Compound  Symmetry  Method  High-frequency dielectric constant ε∞
ZnV2F8·2H2O  C2/c  ML-r2SCAN+U and HSE06  2.28